| crystal | space group | method | formation energy [eV/atom] |
|---|---|---|---|
| Y5In12Si7 | Pnma | ML-DFT (PBEsol) | -0.39 |
| Cs2TcI5Br | I4mm | ML-r2SCAN+rVV10 | -1.05 |
| tetragonal CsRb3H4 | No. 139 | ML-r2SCAN+rVV10 | -0.26 |
| tetragonal Mo31Ir5In4 | No. 123 | ML-DFT (r2SCAN) | -0.04 |